Machine-learning estimates, not calculations

We ran ML-estimated r2SCAN on migration of the Lu_Zn–V_Zn pair in ZnSe (q=-1) and found that its migration barrier is 1.58 eV. We ran ML-estimated HSE06 on a hafnium atom occupying a scandium lattice site neighboring an oxygen self-interstitial in C-type Sc₂O₃ and found that its binding energy of the complex ((Hf_Sc-Oᵢ)⁻³ formed from Hf_Sc⁻¹ + Oᵢ⁻², energy released on pairing) is -0.06 eV. When a cadmium atom occupying a silicon lattice site neighboring a selenium atom occupying an oxygen lattice site in low quartz (SiO₂) is calculated with ML-estimated HSE06, the binding energy of the complex ((Cd_Si-Se_O)⁻² formed from Cd_Si⁻² + Se_O⁰, energy released on pairing) is 0.64 eV. When a titanium atom occupying a zirconium lattice site neighboring a hydrogen interstitial in HfZrO₄ (space group Pc) (ordered mixed crystal) is calculated with ML-estimated HSE06 (remark: shallow levels aren't counted), the (0/-2) transition level above the valence band is 4.23 eV. When iodine hopping between interstitial positions in SiC (space group P6₃mc) (4H, q=-1) is calculated with estimated r2SCAN, the migration barrier is 1.38 eV. We ran ML-estimated HSE06 on Pd on Si's site next to interstitial Fe in diamond cubic Si (space group Fd-3m) and found that its binding energy of the complex (EF at the CBM, energy released on pairing) is 0.88 eV. We ran ML-HSE06 on C on O's site next to Fe on Al's site in alpha-Al2O3 (space group R-3c) (remark: shallow levels aren't counted) and found that its (-1/-2) double acceptor level above the valence band is 5.33 eV. When nitrogen hopping between interstitial positions in HfSiO₄ (space group I4₁/amd) (zircon-type, q=-1) is calculated with surrogate r2SCAN, the migration barrier is 1.32 eV. We ran estimated HSE06 on a carbon atom occupying a silicon lattice site neighboring a lithium atom occupying a silicon lattice site in beta-Si₃N₄ (remark: shallow levels aren't counted) and found that its (-3/-5) transition level above the valence band is 5.36 eV. When a nitrogen atom occupying an oxygen lattice site neighboring a selenium atom occupying an oxygen lattice site in m-HfO₂ is calculated with surrogate HSE06 (remark: shallow levels aren't counted), the (+7/+5) transition level above the valence band is 0.66 eV. We ran ML-estimated HSE06 on platinum hopping between interstitial positions in BN (space group P6₃/mmc) (hexagonal, q=+1) and found that its migration barrier is 0.36 eV. We ran estimated HSE06 on a silver atom occupying a gallium lattice site neighboring a lithium interstitial in GaAs (remark: shallow levels aren't counted) and found that its (0/-1) acceptor level above the valence band is 0.23 eV. We ran ML-HSE06 on a magnesium atom occupying a gallium lattice site neighboring a gallium vacancy in GaN (remark: shallow levels aren't counted) and found that its (+1/0) donor level above the valence band is 0.59 eV. When iron hopping between interstitial positions in LaAlO₃ (space group R3̄c) (rhombohedral, q=0) is calculated with ML-predicted r2SCAN, the migration barrier is 1.25 eV. When a lithium atom occupying an aluminum lattice site neighboring a phosphorus atom occupying an aluminum lattice site in AlN is calculated with estimated HSE06 (remark: shallow levels aren't counted), the (+1/0) donor level above the valence band is 0.96 eV. We ran surrogate r2SCAN on phosphorus hopping between interstitial positions in TiO₂ (space group I4₁/amd) (anatase, q=+3) and found that its migration barrier is 1.68 eV. When an iron atom occupying a strontium lattice site neighboring a chromium interstitial in tetragonal SrTiO₃ is calculated with ML-predicted HSE06, the binding energy of the complex ((Fe_Sr-Crᵢ)⁻¹ formed from Fe_Sr⁻¹ + Crᵢ⁰, energy released on pairing) is 0.78 eV. We ran surrogate HSE06 on a zinc atom occupying a copper lattice site neighboring a copper vacancy in cuprite Cu₂O and found that its binding energy of the complex (EF at the CBM, energy released on pairing) is 0.59 eV. When O on P's site next to interstitial Be in zinc-blende GaP (space group F-43m) is calculated with estimated HSE06, the binding energy of the complex ((O_P-Beᵢ)⁺³ formed from O_P⁺¹ + Beᵢ⁺², energy released on pairing) is -0.59 eV. When an aluminum atom occupying an indium lattice site neighboring a niobium atom occupying a gallium lattice site in InGaZnO₄ (space group P2/m) (ordered mixed crystal) is calculated with estimated HSE06, the binding energy of the complex (EF at midgap, energy released on pairing) is 0.1 eV. We ran estimated HSE06 on a substitutional tin impurity neighboring a lithium interstitial in cubic diamond (C) and found that its binding energy of the complex (neutral pair from neutral constituents, energy released on pairing) is 1.37 eV. When arsenic hopping between interstitial positions in ZnTe (q=0) is calculated with ML-predicted r2SCAN, the migration barrier is 0.34 eV. When tellurium hopping between interstitial positions in La₂O₃ (space group P3̄m1) (hexagonal, q=-2) is calculated with ML-HSE06, the migration barrier is 0.89 eV. When a carbon interstitial neighboring a potassium interstitial in cubic Y₂O₃ (space group Ia3̄) is calculated with ML-HSE06, the binding energy of the complex ((Cᵢ-Kᵢ)⁻¹ formed from Cᵢ⁻² + Kᵢ⁺¹, energy released on pairing) is 1.02 eV. When silicon hopping between interstitial positions in ZrO₂ (space group P2₁/c) (monoclinic, q=+2) is calculated with ML-r2SCAN, the migration barrier is 2.55 eV. We ran ML-HSE06 on a cadmium atom occupying an indium lattice site neighboring a lanthanum atom occupying an indium lattice site in InP and found that its binding energy of the complex ((Cd_In-La_In)⁰ formed from Cd_In⁻¹ + La_In⁰ + h⁺, energy released on pairing) is 0.14 eV. We ran surrogate HSE06 on cobalt hopping between interstitial positions in GeO₂ (space group P4₂/mnm) (rutile, q=+2) and found that its migration barrier is 0.54 eV. When barium hopping between interstitial positions in Ge (q=+2) is calculated with ML-r2SCAN, the migration barrier is 1.4 eV. When titanium hopping between interstitial positions in MgO (q=+3) is calculated with ML-HSE06, the migration barrier is 1.67 eV. When a chlorine atom occupying a nitrogen lattice site neighboring a germanium atom occupying a silicon lattice site in sinoite (Si₂N₂O) is calculated with ML-HSE06, the binding energy of the complex ((Cl_N-Ge_Si)⁻² formed from Cl_N⁰ + Ge_Si⁻², energy released on pairing) is 1.36 eV. When a hafnium atom occupying a zinc lattice site neighboring an indium atom occupying a zinc lattice site in ZnO is calculated with estimated HSE06, the binding energy of the complex (EF at midgap, energy released on pairing) is -0.87 eV. When a bromine atom occupying a silicon lattice site neighboring a carbon atom occupying a silicon lattice site in zinc-blende SiGe (ordered mixed crystal) is calculated with ML-estimated HSE06 (remark: shallow levels aren't counted), the (+1/0) donor level above the valence band is 0.79 eV.